Task: estimate the ML-r2SCAN+rVV10 and r2SCAN result for orthorhombic ordered Mg0.5Cd0.5Te (Pmn21, #31).
Answer: maximum longitudinal piezoelectric coefficient d33* 5 pC/N